ML estimates for possibly hypothetical materials

ML-DFT (r2SCAN) predicts that Ca4Cu2Ir3Rh3 (P2_1) has a cohesive energy of 4.87 eV/atom.
ML-r2SCAN+U predicts that AgZnNiF6 (C2/c) (at 300 K) has a frequency below which heat is carried (90%) of 154 cm-1.
ML-hybrid DFT (HSE06) predicts that C32H16I2N8Ge (P-1) has a predicted least direct gap of 1.40 eV.
ML-DFT (r2SCAN) predicts that Lu5Al2Tc4Ni4Os3 (Amm2) has an elastic constant (C33) of 257 GPa.
ML-DFT (r2SCAN) predicts that ScMg14Zn (P4/mmm) has a daylight through a 10 nm film of 21.1 %.
ML-DFT (r2SCAN) gives ScZr2C3 (C2/m) a states at Fermi level of 0.380 per eV per atom.
ML-DFT (r2SCAN) gives LaPt2ZnSi (Imm2) a volume of 18.8 Å³/atom.
ML-DFT (r2SCAN) gives Zr3NiPt2Zn2Al (Amm2) an elastic constant (C12) of 136 GPa.
ML-r2SCAN+U gives CaYTiNiF10 (Pmn21) a magnon bandwidth of 2.11 meV.
ML-DFT (r2SCAN) gives LaMgRu (C2/m) a cohesive energy of 4.21 eV/atom.
ML-DFT (r2SCAN) gives SrHfIrIn (P4mm) an absorption of a small sphere in water (700 to 1350 nm) of 5.72 μm²/μm³.
ML-r2SCAN+rVV10 gives Tb3NTe3 (P2_1/c) a Debye temperature of 199 K.